Surrogate-model predictions

formula	functional	remark	result
Al (111)/TiO₂ (101) (rutile type) stack	surrogate r2SCAN+rVV10	this method failed a lab check: a work of adhesion's change between two substrates	work of separation (WoS) 1.29 J m⁻²
P4/mmm FePd(101) on I4/mmm Ba2ZrO4(110)	surrogate r2SCAN+rVV10	this method failed a lab check: work of separation	work of interfacial separation 1.22 J m⁻²
cubic C (110)/cubic MnS (100)	surrogate r2SCAN+rVV10	-	work of interfacial separation 1.54 J m⁻²
L12 ScRh₃ (111)/cubic Fe (100)	surrogate r2SCAN+rVV10	-	work of interfacial separation 4 J m⁻²
P6/mmm ThNi2(0001) on Pm-3m HoRh(111)	surrogate r2SCAN+rVV10	-	work of interfacial separation 3.97 J m⁻²
β-ZrMo₂O₈ (111̄)/trigonal ZrS₂ (0001)	surrogate r2SCAN+rVV10	-	work of interfacial separation 0.26 J m⁻²
Pnnm FeSe2(010) on Pnma ScAlO3(100)	surrogate r2SCAN+rVV10	-	work of interfacial separation 1.06 J m⁻²
L12-ordered CuAu₃ (110)/L12 TmIn₃ (110)	surrogate r2SCAN+rVV10	-	work of interfacial separation 2.8 J m⁻²
tetragonal CuAu (110)/cubic VH₂ (110)	surrogate r2SCAN+rVV10	-	work of interfacial separation 2.37 J m⁻²
rhombohedral RbLuS₂ (0001)/tetragonal ZnSnP₂ (110)	surrogate r2SCAN+rVV10	-	work of interfacial separation 0.25 J m⁻²
Pm-3m AuZn(100) on Fm-3m DyH2(110)	surrogate r2SCAN+rVV10	-	work of interfacial separation 1.99 J m⁻²
hexagonal Ti₂InN (0001)/monoclinic Nb₆C₅ (021)	surrogate r2SCAN+rVV10	-	work of interfacial separation 3.86 J m⁻²
C54 RuAl₂ (001)/orthorhombic Zn₂SnO₄ (101) [spinel (111)]	surrogate r2SCAN+rVV10	-	work of interfacial separation 1.64 J m⁻²
monoclinic TaS₃ (102̄)/orthorhombic Ba₂ZnAs₂ (010)	surrogate r2SCAN+rVV10	this method failed a lab check: work of separation	work of interfacial separation 0.56 J m⁻²
C49 ZrSi₂ (010)/orthorhombic FeAl₃Si₂ (001)	surrogate r2SCAN+rVV10	-	work of interfacial separation 3.04 J m⁻²
Sr (111)/B-type pentoxide-structured Ta₂O₅ (110) stack	surrogate r2SCAN+rVV10	this method failed a lab check: a work of adhesion's change between two substrates	work of separation (WoS) 1.86 J m⁻²
Bi (0001)/lithium niobate-structured LiNbO₃ (112̄0) stack	surrogate r2SCAN+rVV10	this method failed a lab check: a work of adhesion's change between two substrates	work of separation (WoS) 0.29 J m⁻²
cubic Laves phase PrMg₂ (111)/cubic BaS (100)	surrogate r2SCAN+rVV10	this method failed a lab check: work of separation	work of interfacial separation 0.7 J m⁻²
face-centered cubic Pd (100)/monoclinic TaON (100)	surrogate r2SCAN+rVV10	this method failed a lab check: work of separation	work of interfacial separation 1.34 J m⁻²
cubic SrCl₂ (111)/trigonal Mg₄Ta₂O₉ (0001)	surrogate r2SCAN+rVV10	-	work of interfacial separation 0.83 J m⁻²
B35 CoSn (0001)/B2 NdCd (100)	surrogate r2SCAN+rVV10	-	work of interfacial separation 3.53 J m⁻²
Fm-3m Co2MnSn(111) on P63/mmc Tc(10-11)	surrogate r2SCAN+rVV10	-	work of interfacial separation 4.99 J m⁻²
ζ-Fe2N-type W₂C (111)/orthorhombic InI (010)	surrogate r2SCAN+rVV10	this method failed a lab check: work of separation	work of interfacial separation 1.57 J m⁻²
hexagonal Hf (101̄0)/orthorhombic ScSi (010)	surrogate r2SCAN+rVV10	-	work of interfacial separation 2.6 J m⁻²